Learned estimates of DFT results for known or invented materials

When amorphous SiAlBOxNy (Si:Al:B = 64:23:13, O:N = 61:39) is calculated with ML-r²SCAN+rVV10 (remark: a learned potential made the glass), the material density is 2.66 g/cm3. We ran ML-r²SCAN+rVV10 on amorphous W0.19Ge0.56Te0.06Se0.19 (remark: a learned potential made the glass) and found that its material density is 7.04 g/cm3. We ran ML-r²SCAN+rVV10 on amorphous Ge0.07Si0.06Te0.07Se0.8 (remark: a learned potential made the glass) and found that its material density is 4.18 g/cm3. When amorphous Si76Zr24 oxynitride with 8% N is calculated with ML-r²SCAN+rVV10 (remark: a learned potential made the glass), the material density is 2.96 g/cm3. We ran ML-DFT (r2SCAN) on amorphous Fe0.58La0.14B0.28 (remark: a learned potential made the glass) and found that its material density is 6.70 g/cm3. We ran ML-r²SCAN+rVV10 on amorphous Hf0.69Te0.31O2 (remark: a learned potential made the glass) and found that its material density is 7.86 g/cm3. We ran ML-r²SCAN+rVV10 on amorphous Si0.47Te0.28Al0.19Zn0.06O1.845 (remark: a learned potential made the glass) and found that its material density is 3.51 g/cm3. We ran ML-r²SCAN+rVV10 on amorphous Mg0.41Bi0.34W0.25O1.67 (remark: a learned potential made the glass) and found that its material density is 6.58 g/cm3. When amorphous Si66Al22B12 oxynitride with 76% N is calculated with ML-r²SCAN+rVV10 (remark: a learned potential made the glass), the material density is 2.90 g/cm3. We ran ML-DFT (r2SCAN) on amorphous Fe59Co28Y13 (remark: a learned potential made the glass) and found that its material density is 7.20 g/cm3. We ran ML-r²SCAN+rVV10 on amorphous Sn68Si19Ni13 oxide (remark: a learned potential made the glass) and found that its material density is 5.64 g/cm3. We ran ML-r²SCAN+rVV10 on amorphous HfZrAlOxNy (Hf:Zr:Al = 41:31:28, O:N = 50:50) (remark: a learned potential made the glass) and found that its material density is 7.03 g/cm3. When amorphous Si22Se35Ag43 is calculated with ML-r²SCAN+rVV10 (remark: a learned potential made the glass), the material density is 6.23 g/cm3. We ran ML-r²SCAN+rVV10 on amorphous As0.13Sb0.22Se0.61S0.04 (remark: a learned potential made the glass) and found that its material density is 4.83 g/cm3. We ran ML-r²SCAN+rVV10 on amorphous Al0.36Bi0.35Ga0.21Ta0.08O1.58 (remark: a learned potential made the glass) and found that its material density is 6.37 g/cm3. We ran ML-r²SCAN+rVV10 on amorphous Al0.42Si0.38P0.2O1.89 (remark: a learned potential made the glass) and found that its material density is 2.45 g/cm3.